Machine-learning estimates, not calculations

1. hexagonal La2O3 (#164), Ge_{La}-Cu_{La} pair: ML-HSE06 binding energy (positive if they attract) (Fermi level at mid-gap) 0.67 eV
2. alpha-quartz SiO2, N_{O}-Br_{O} pair: surrogate HSE06 binding energy (positive if they attract) (Br_O(+1) + N_O(+1) → Br_O–N_O(+2)) -0.31 eV